# Values estimated by a neural network for real and hypothetical materials (not calculations)

crystal	symmetry	method	remark	result
rhombohedral O1 S1 Sc4 Se2 Te2	#166	ML-r²SCAN+D4	-	isotope-pure κph at room temperature, averaged over directions (BTE, r2SCAN) 4.0 W/m·K
orthorhombic Al5 Cu2 Ga1(041) surface	#55	ML-DFT (r2SCAN)	-	surface energy γ 0.90 J m⁻²
NaHoS2(10-14) [R-3m] with a GaP(110) [F-43m] overlayer	-	ML-r²SCAN+rVV10 with HSE06 band edges	4f levels left out	valence-band edge of GaP above that of NaHoS2 1.25 eV
PtCoO2/3C-SiC(110) metal-semiconductor junction	-	ML-r²SCAN with HSE06 band edges	this method failed a lab check	electron injection barrier 0.40 eV
Al4Ge	I4/m	ML-r²SCAN, from the Fermi surface	-	average unscreened plasma frequency 9.91 eV
rhombohedral S1 Sr3 Te2	#160	ML-hybrid DFT (HSE06)	-	high-frequency dielectric constant ε∞ 4.69
monoclinic La1 N3 O9	#14	ML-r²SCAN+rVV10	-	conduction-band effective mass 5.8 m0
Os(0001) coating on rutile-structured SiO2(100)	-	ML-r²SCAN+rVV10 with HSE06 band edges	-	electron injection barrier 3.04 eV